cubic Ti7TaC8 (Fm-3m)
functional: ML-r2SCAN
remark: without LO-TO splitting
ω_max(Γ): 738 cm⁻¹

nickel (111)/1L-PdS2 junction
functional: ML-r2SCAN+rVV10
work of adhesion W_adh for rigid separation: 2.01 J/m²

tetragonal AmCuAsO (P4/nmm)
functional: ML-PBEsol
resistivity ρ at 300 K: 64 uOhm cm

amorphous Al0.43Si0.36Sc0.13Ti0.08O1.594N0.084
functional: an ML model of a learned potential
specific mass: 2.79 g/cc

triclinic Pd72Si23As (P1)
functional: ML-PBEsol
predicted E_g: 0.00 eV

CuAu (101) deposited on diplatinum silicide (101) (ThH2 type)
functional: ML-r2SCAN+rVV10
remark: this method failed a lab check
W_sep: 2.47 J/m²

Ti3Ga/4H-SiC (000-1) interface
functional: ML-r2SCAN
γ_int: 0.38 J/m²

film of PbFCl-type calcium hydride bromide (001) on orthorhombic potassium peroxide (110), lattice match 2
functional: ML-r2SCAN+rVV10
remark: this method failed a lab check
W_sep: 0.21 J/m²

tetragonal Na2SbAs4P (I-4), (1 1 0)-oriented surface, from the bulk band edges
functional: ML-HSE06
ionization potential: 4.31 eV

orthorhombic AmHf3ScTiO11 (Cmcm)
functional: ML-r2SCAN
static ε_r: 27.7

Ba0.5Pb0.5ZrO3/LaScO3 on BaZr0.5Sn0.5O3(001)
functional: an ML model of a dielectric-dependent hybrid+SOC
remark: this method failed a lab check
conduction band offset ΔE_c (positive if lower in Ba0.5Pb0.5ZrO3): 1.21 eV

Nb3Pb/SiGe (110) interface
functional: ML-r2SCAN
γ_int: 0.31 J/m²

triclinic KNa11BiNb3O16 (P1)
functional: ML-r2SCAN
effective mass of holes: 20.6 m0

Ra2MgH6 (P-3m1)
functional: ML-r2SCAN
m_e*: 0.46 m0

amorphous Si0.46Y0.3Al0.24O1.014N0.477
functional: ML-r2SCAN with HSE06's shift
remark: a learned potential made the glass; this method failed a lab check
predicted optical band gap (Tauc): 4.80 eV

trigonal NbIr3Au2 (P-3m1)
functional: ML-r2SCAN
bulk modulus K: 248 GPa

V2In2IrSe3O16 (C2/c)
functional: ML-r2SCAN
m_e*: 15.8 m0

B2 TiRe (100)/monoclinic magnesium tungstate (010) interface
functional: ML-r2SCAN+rVV10 with HSE06 band edges
remark: this method failed a lab check
n-type Schottky barrier height: 0.45 eV

tetragonal Sc3InSe6 (I41/amd)
functional: ML-G0W0 with spin-orbit coupling
predicted E_g: 1.56 eV

In0.625Al0.375As0.75P0.25/In0.3125Al0.6875As0.9375P0.0625 heterostructure, strained to InP (001)
functional: ML-HSE06+SOC
remark: this method failed a lab check
valence band offset ΔE_v (positive if lower in In0.3125Al0.6875As0.9375P0.0625): 0.02 eV

monoclinic Y2ScNa2Ge4 (P21/c)
functional: ML-r2SCAN
predicted E_g: 0.00 eV

amorphous 50Al2O3·38.7ZrO2·11.3Y2O3
functional: ML-r2SCAN
remark: a learned potential made the glass
static dielectric constant: 13.5

Zn0.5Mg0.5Se/In0.25Ga0.75As on GaAs(001)
functional: ML-HSE06+SOC
remark: this method failed a lab check
conduction band offset ΔE_c (positive if lower in Zn0.5Mg0.5Se): -0.50 eV

tetragonal germanium dioxide (100)/zinc-blende aluminum antimonide (111)B junction
functional: ML-r2SCAN+rVV10 with HSE06 band edges
valence band offset ΔE_v (positive if lower in AlSb): -3.51 eV

rhombohedral AlTiN2 (R-3m)
functional: ML-LDA
predicted E_g: 0.00 eV

orthorhombic strontium pyrotantalate (010)/tetragonal tin dioxide (101) junction
functional: ML-r2SCAN+rVV10 with HSE06 band edges
valence band offset ΔE_v (positive if lower in SnO2): 0.36 eV

Cu(111) on ZrO2(001) (baddeleyite structure)
functional: ML-r2SCAN+rVV10
remark: this method failed a lab check
W_sep: 1.07 J/m²

trigonal Rb2NaRhCl6 (P-3m1)
functional: ML-r2SCAN+rVV10
predicted E_g: 2.07 eV

orthorhombic YScSiTe (Cmcm)
functional: ML-r2SCAN
bulk modulus K: 71 GPa

amorphous C53H19Si11N17 at 2.795 g/cm³
functional: ML-r2SCAN
remark: a learned potential made the glass
static dielectric constant: 9.7

hexagonal Ti3AsN2 (P63/mmc), (10-10)-oriented surface
functional: ML-r2SCAN
hydrogen adsorption energy calculated with the r²SCAN functional: -0.19 eV

monoclinic NiTeS4 (P2/c)
functional: ML-r2SCAN
shear modulus G: 12.8 GPa